Every entry in this file is a machine-learned estimate of what the listed functional would return, not a calculated or measured result. Some random noise has been added.

For Co(0001) in contact with molybdenum disilicide-type MoSi2(001) across an interface containing Cr at a coverage of 0.42 ML (remark: not checked against measurements), we find the ML-r2SCAN film-substrate work of separation (including relaxation, with the impurity remaining on the surface where it is more stable) to be 4.51 J/m2.
Density functional theory with ML-r2SCAN puts the segregation energy (final minus initial energy as the dopant leaves the semiconductor interior for the best interface site) for the YCu2/Si(111) heterointerface hosting a substitutional N atom (remark: an idealized interface) at -2.33 eV.
For a system consisting of Mo(110) deposited over F at an areal density of 9.5 nm^-2 on matlockite-type LaOCl(001) (remark: this method failed a lab check: a work of adhesion's change between two substrates), the ML-r2SCAN+rVV10 relaxed separation work is 0.7 J/m2.
Within ML-r2SCAN, the segregation energy (energy change on moving the dopant from inside the semiconductor to its most stable interface site) for interstitial Zn at an interface site in the LaPt5 (relaxed from COD 1523073)/Ge(111) stack (remark: an idealized interface) comes to about -2.7 eV.
